Machine-learning estimates, not calculations

We ran surrogate HSE06 on a complex of a H atom at an interstitial site and an extra, interstitial Mn atom in diamond (remark: shallow levels aren't counted) and found that its energy of the +1/0 transition above the valence band top is 3.32 eV.
We ran estimated HSE06 on one O atom in place of a host N atom as a nearest neighbour of Fe substituting for Al in w-AlN (remark: shallow levels aren't counted) and found that its transition level for +1/0 relative to the VBM is 2.34 eV.